Estimates for ideal, clean interfaces

With ML-estimated r²SCAN+rVV10, we obtain for P63/mmc TiSe(10-10) on Cmc21 Cs2S3(010) (remark: this method failed a lab check: work of separation) a separation work of 0.2 J m⁻².
With ML-estimated r²SCAN+rVV10, we obtain for niobium disilicide (0001) [P6222]/calcium sulfide (100) [Fm-3m] (remark: this method failed a lab check: work of separation) a separation work of 1.2 J m⁻².
With ML-estimated r²SCAN+rVV10, we obtain for BaAg5(11-21) [P6/mmm]/LaNi2(100) [Fd-3m] a separation work of 2.3 J m⁻².
With ML-estimated r²SCAN+rVV10, we obtain for Sc5Ge3(10-10) [P63/mcm]/Pt3Ge2(001) [Pnma] a separation work of 3.4 J m⁻².
With ML-estimated r²SCAN+rVV10, we obtain for the interface between platinum(001) and sodium tantalate (001) (remark: this method failed a lab check: a work of adhesion's change between two substrates) an ideal work of separation (W_sep) of 1.1 J m⁻².
Calculations on Nb3Si2(100) [P4/mbm]/rhodium(100) [Fm-3m] with ML-estimated r²SCAN+rVV10 yield a separation work of 5.4 J m⁻².
Calculations on P6/mmm YCu5(10-10) on I4/mcm RbN3(101) with ML-estimated r²SCAN+rVV10 (remark: this method failed a lab check: work of separation) yield a separation work of 0.8 J m⁻².
Calculations on YPt3(110) [Pm-3m]/indium phosphide (100) [F-43m] with ML-estimated r²SCAN+rVV10 (remark: this method failed a lab check: work of separation) yield a separation work of 3.5 J m⁻².
Calculations on ZrRu(100) [Pm-3m]/AgCd2GaS4(010) [Pmn21] with ML-estimated r²SCAN+rVV10 (remark: this method failed a lab check: work of separation) yield a separation work of 2.2 J m⁻².
With ML-estimated r²SCAN+rVV10, we obtain for YPt3(110) [Pm-3m]/silver oxide (110) [Pn-3m] (remark: this method failed a lab check: work of separation) a separation work of 3.1 J m⁻².
Calculations on Cmcm SrSn(001) on Fm-3m GeTe(110) with ML-estimated r²SCAN+rVV10 (remark: this method failed a lab check: work of separation) yield a separation work of 0.9 J m⁻².
Calculations on the interface between lanthanum(111) and WC-terminated ditungsten carbide (110) with ML-estimated r²SCAN+rVV10 (remark: this method has passed no lab check, and failed one on pairs that react) yield an ideal work of separation (W_sep) of 3.6 J m⁻².
With ML-estimated r²SCAN+rVV10, we obtain for ruthenium(10-10) [P63/mmc]/RbPrSe2(0001) [R-3m] (remark: this method failed a lab check: work of separation) a separation work of 0.6 J m⁻².
With ML-estimated r²SCAN+rVV10, we obtain for Pm-3n V3Si(100) on P42/mnm SnO2(100) (remark: this method failed a lab check: work of separation) a separation work of 3.6 J m⁻².
Calculations on LaMg2(110) [Fd-3m]/calcium chloride (110) [Pnnm] with ML-estimated r²SCAN+rVV10 (remark: this method failed a lab check: work of separation) yield a separation work of 0.6 J m⁻².
With ML-estimated r²SCAN+rVV10, we obtain for strontium metatantalate (100) [Pnma]/InGaP2(100) [P-4m2] [zincblende (110)] a separation work of 1 J m⁻².